# Properties predicted by machine learning for real and hypothetical materials (not simulated directly)

Within ML-r2SCAN meta-GGA, melt-quenched amorphous Hf0.44Y0.29Al0.27OxNy (N/(N+O) = 0.5) (remark: a learned potential made the glass) is found to have a static dielectric constant of 19.4.
melt-quenched amorphous Ga0.44Sn0.36In0.2O1.68 was studied in ML-r2SCAN meta-GGA (remark: a learned potential made the glass), where its static dielectric constant equals 13.8.
Within ML-r2SCAN meta-GGA, melt-quenched amorphous Ga2O3-In2O3-P2O5-SiO2 (30.5 mol% SiO2, 20.3 mol% In2O3 and 16.9 mol% P2O5, balance Ga2O3) (remark: a learned potential made the glass) is found to have a static dielectric constant of 8.7.
amorphous Si37Ti34La29 oxide was studied in ML-r2SCAN meta-GGA (remark: a learned potential made the glass), where its static dielectric constant equals 15.6.